ML-r2SCAN+rVV10 gives the cubic MgAl2O4(100)/tetragonal ZnP2(001) interface (remark: this method failed a lab check) a work of separation (WoS) of 1.4 J m-2.
ML-r2SCAN+rVV10 gives P6/mmm HfB2(0001) on P-3m1 ZrSe2(0001) (remark: this method failed a lab check) a work of separation (WoS) of 2.2 J m-2.